These calculated values have been blurred a little, so none is exact.

The approximate DFT (r2SCAN) functional places the activation energy for diffusion for Zr migration by the vacancy mechanism in Ag (Fm-3m, fcc, on Ag's site, paired with a vacancy of Ag) at about 1.4 eV.
As for diffusion of Ru-site Ti via Ru vacancies in hcp Ru, the activation energy for diffusion with approximate DFT (r2SCAN) comes out at 5.4 eV.
The activation energy for diffusion obtained with approximate DFT (r2SCAN) for Au migration by the vacancy mechanism in Al (Fm-3m, fcc, on Al's site, paired with a vacancy of Al) is about 0.88 eV.
With exchange and correlation described by approximate DFT (r2SCAN), the activation energy for diffusion for Ti migration by the vacancy mechanism in Ag (Fm-3m, fcc, on Ag's site, paired with a vacancy of Ag) is 1.98 eV.
The entry for diffusion of W-site Mg via W vacancies in bcc W records the approximate DFT (r2SCAN) activation energy for diffusion as about 5.9 eV.
If approximate DFT (r2SCAN) is used for diffusion of Ta-site Re via Ta vacancies in bcc Ta, the resulting activation energy for diffusion is 4.7 eV.
For reference, the approximate DFT (r2SCAN) activation energy for diffusion for diffusion of Ir-site Cu via Ir vacancies in fcc Ir is 3.98 eV.
